## Lu₃ScO₆ [R3̄, rhombohedral]
ML-r²SCAN results
cohesive energy: 7.29 eV/atom